At the ML-r2SCAN meta-GGA level, orthorhombic intermetallic Zr₂CoAg (Amm2) shows a ΔHf of -0.10 eV/atom.
At the ML-r2SCAN meta-GGA level, tetragonal ordered Hf₀.₅Ti₀.₅Ir₂Mg (P4/nmm) shows a ΔHf of -0.87 eV/atom.